{"formula": "ZrC(100)/single-layer InSe junction", "xc": "ML-r²SCAN+rVV10 with HSE06 band edges", "remark": "this method failed a lab check", "Schottky barrier Φ_n [eV]": 0.1}
{"formula": "Re₃Te₄Se₂", "sg": "P1̄, no. 2", "xc": "ML-DFT (r2SCAN)", "G-modulus [GPa]": 23}
{"formula": "Ti₃ZrCa₄Ge₄O₁₆", "sg": "Pnma, no. 62", "xc": "ML-r²SCAN+U", "remark": "without LO-TO splitting", "highest-frequency Γ mode without LO–TO splitting [cm-1]": 835}
{"formula": "Al₁₂Zn", "sg": "P2₁2₁2₁, no. 19", "xc": "ML-DFT (r2SCAN)", "intrinsic resistivity at 300 K [micro-ohm cm]": 6}
{"formula": "Ag7Pd2Ga2", "sg": "P-3m1", "xc": "ML-DFT (r2SCAN)", "ħω_p [eV]": 6.6}
{"formula": "KS₂O₃", "sg": "Cc, no. 9", "case": "I_O center, in the growth that favours it most", "xc": "ML-r²SCAN with HSE06 band edges", "remark": "further charges may be stable", "E_form (E_F at midgap) [eV]": 2.1}
{"formula": "a-Al₂O₃–Bi₂O₃–Nb₂O₅–HfO₂ (32.7 mol% Al₂O₃, 31.9 mol% Bi₂O₃, 12.4 mol% Nb₂O₅, 23 mol% HfO₂)", "xc": "ML-DFT (r2SCAN)", "remark": "a learned potential made the glass", "static relative permittivity ε_r": 19}
{"formula": "MoW₃Se₂O₆", "sg": "P6̄m2, no. 187", "xc": "ML-r²SCAN and r²SCAN+rVV10", "high-frequency dielectric constant ε_∞": 10}
{"formula": "cubic TiN(100) deposited on hexagonal GaN(112̄0)", "xc": "ML-r²SCAN+rVV10", "remark": "this method failed a lab check", "work of separation [J/m2]": 1.6}
{"formula": "Ge₃Si₁₃", "sg": "P1, no. 1", "case": "vanadium-for-Ge substitution", "xc": "ML-r²SCAN with HSE06 band edges", "remark": "further charges may be stable", "trap level E_t − E_v (+/0) [eV]": 0.1}
{"formula": "film of largely disordered Zr₃Zn on a-HfO₂, interfacial oxygen 7 nm⁻²", "xc": "ML-DFT (r2SCAN)", "remark": "a learned potential made the glass", "unrelaxed W_sep [J/m2]": 3.4}
{"formula": "Co₂Ti₃₈Mg₉Ge₂O₁₂", "sg": "P2/m, no. 10", "xc": "ML-r²SCAN, from the Fermi surface", "average unscreened plasma frequency [eV]": 1.6}
{"formula": "Na6Mg5ZnO12", "sg": "R3m", "case": "(11-20) surface", "xc": "ML-r²SCAN+rVV10", "E_surf [J/m2]": 1.3}
{"formula": "NaSbO₃/YInO₃ heterojunction, strained to PbHfO₃ (001)", "xc": "an ML model of a dielectric-dependent hybrid with spin–orbit coupling", "remark": "this method failed a lab check", "barrier height for holes going from the first layer to the second layer [eV]": -0.4}
{"formula": "VZrHfYO₈", "sg": "P2₁, no. 4", "xc": "ML-DFT (r2SCAN)", "electron band mass [m_0]": 6}
{"formula": "BaVAl4", "sg": "Pmma", "xc": "ML-DFT (r2SCAN)", "bulk modulus K [GPa]": 54}
{"formula": "Y₄SbP₃", "sg": "Cmmm, no. 65", "xc": "ML-hybrid DFT (HSE06)", "estimated band gap E_g [eV]": 0.0}
{"formula": "SnGeTe2", "sg": "R3m", "case": "Mg on Sn's site", "xc": "ML-r²SCAN+rVV10 with HSE06 band edges", "remark": "further charges may be stable", "trap level E_t − E_v (0/-) [eV]": 0.2}
{"formula": "MoTaCaO₆", "sg": "Ibam, no. 72", "xc": "ML-r²SCAN+U and HSE06", "static k value": 46}
{"formula": "Ga₂In₂Zn₂P₂S₅", "sg": "Pca2₁, no. 29", "xc": "ML-DFT (r2SCAN)", "G-modulus [GPa]": 29}
{"formula": "InFeSr₂O₅(110) slab", "sg": "Cmc2₁, no. 36", "xc": "ML-RPBE", "ΔE_Cl (RPBE) [eV]": -0.7}
{"formula": "amorphous Hf0.8Ho0.2O1.9 on 4H-SiC", "xc": "ML-r²SCAN with hybrid band edges", "remark": "a learned potential made the glass; this method failed a lab check; 4f levels left out", "conduction band offset (insulator relative to the semiconductor) [eV]": 0.7}
{"formula": "Be₄GeN₄(211) slab", "sg": "P4₂/nmc, no. 137", "xc": "ML-DFT (r2SCAN)", "E_surf [J/m2]": 2.1}
{"formula": "Ta₇SiMo₂S₄", "sg": "I4/mmm, no. 139", "xc": "ML-r²SCAN+rVV10", "formation enthalpy [eV per atom]": -0.7}
{"formula": "β-Ga₁.₇₅In₀.₂₅O₃/β-AlGa₀.₇₅In₀.₂₅O₃ heterojunction, strained to β-Al₀.₂₅Ga₁.₇₅O₃ (010)", "xc": "an ML model of a dielectric-dependent hybrid with spin–orbit coupling", "remark": "this method failed a lab check", "barrier height for electrons going from the first layer to the second layer [eV]": 0.9}
{"formula": "Cd₃Lu₂TeSe₅", "sg": "P1̄, no. 2", "xc": "ML-r²SCAN+rVV10", "electron band mass [m_0]": 0.24}
{"formula": "CaAg8Mg15Ga8Te32", "sg": "I-4", "case": "(100) surface", "xc": "ML-DFT (r2SCAN)", "E_surf [J/m2]": 0.4}
{"formula": "GaAs/AlP₀.₁₂₅As₀.₈₇₅ heterojunction, strained to Ge (110)", "xc": "ML-HSE06 with spin–orbit coupling", "remark": "this method failed a lab check", "barrier height for holes going from the first layer to the second layer [eV]": 0.6}
{"formula": "Ba₇BrClF₁₂(0001) slab", "sg": "P6̄, no. 174", "xc": "ML-r²SCAN+rVV10", "ionization potential [eV]": 7.1}
{"formula": "a-SiO₂–La₂O₃–BaO–K₂O (79.1 mol% SiO₂, 9.6 mol% La₂O₃, 7.9 mol% BaO, 3.4 mol% K₂O)", "xc": "ML-r²SCAN+rVV10", "remark": "a learned potential made the glass", "Young's modulus of elasticity [GPa]": 60}
{"formula": "Sr₄Se₄S", "sg": "I4/m, no. 87", "xc": "ML-DFT (r2SCAN)", "estimated band gap E_g [eV]": 1.9}
{"formula": "a-W₀.₇₃Ca₀.₂₇O₁.₃₁N₀.₇₇", "xc": "ML-r²SCAN+rVV10", "remark": "a learned potential made the glass", "Young's modulus of elasticity [GPa]": 74}